Formula	Space group	Theory	Valence-band hole effective mass [mₑ]
Nb2TlCuNiF20	P-1	ML-r2SCAN meta-GGA	14.3